This document contains no calculations or measurements, only machine-learned estimates of what each named method would give. Some random noise has been added.

Estimated binding energy of the complex for neutral defects (energy released on pairing) for the S–Au complex (S_Ge–Au_i) in zinc-blende SiGe (alloy with ordered site occupancy) (ML-predicted HSE06): about 1.92 eV.
Applied to a nearest-neighbor Ru_{i}–Au_{Ge} pair in Ge (germanium), ML-predicted HSE06 gives the association energy (positive if bound) for neutral defects as about 1.6 eV.
The Eb (energy released on pairing) for neutral defects that ML-predicted HSE06 assigns to the (Hf_Ge + Pt_Ge) complex in α-Ge is 1.20 eV.
Evaluating the capture energy (drop in energy on adding one neutral interstitial to the neutral cluster) for the sulfur interstitial held at a vacancy decorated with one Sn on adjacent substitutional sites in Ge (germanium) with ML-predicted HSE06 gives 2.63 eV.
The ML-predicted HSE06 functional places the pair binding energy (positive if bound) for neutral defects for the (Li_Ge + As_Ge) complex in zinc-blende SiGe (alloy in an ordered configuration) at about 1.0 eV.
The ML-predicted HSE06 number for the pair binding energy (neutral pair from neutral constituents, positive = bound) of substitutional manganese adjacent to substitutional lithium in diamond-cubic germanium (Fd-3m) is 1.0 eV.
The short answer is that the ML-predicted HSE06 overall binding energy for a single BiAs3V defect in diamond-cubic germanium (Fd-3m) (remark: all defects neutral) is 6.42 eV.
Question: For Fe incorporated on the Si sublattice adjacent to a Ta interstitial defect in zinc-blende Si0.5Ge0.5 (F-43m, modeled as an ordered alloy), what is the complex binding energy (neutral defects, isolated defects minus complex) in ML-predicted HSE06? Answer: 2.5 eV.
For reference, the ML-predicted HSE06 pairing energy (neutral pair from neutral constituents, positive = bound) for a nearest-neighbor F_Si–Y_Ge pair in zinc-blende SiGe (F4̄3m, ordered arrangement of the alloy atoms) is 4.04 eV.
Checked the ML-predicted HSE06 E_b for neutral defects (positive means attraction) for the B–Zn complex (B_i–Zn_Ge) in zinc blende SiGe (No. 216, an ordered alloy) and got 2.5 eV.
At the ML-predicted HSE06 level, the binding energy (positive if they attract) (between neutral defects) for the (Mg_{Si}–In_{Ge}) defect complex in zincblende Si0.5Ge0.5 (an ordered alloy) is 0.6 eV.
ML-predicted HSE06 pairing energy (neutral pair from neutral constituents, > 0 is attractive) for Si-site Hf paired with Ge-site Na in zinc-blende Si₀.₅Ge₀.₅ (ordered alloy structure): about 2.9 eV.
Evaluating the neutral-interstitial binding energy for the Ag_i defect held at a vacancy decorated with three B on adjacent substitutional sites in Si-I with ML-predicted HSE06 gives 4.3 eV.
The ML-predicted HSE06 binding energy Eb for neutral pair from neutral constituents (energy cost of separating the pair) for the Ni–Cd complex (Ni(i)–Cd(Si)) in diamond cubic silicon is about 1.8 eV.
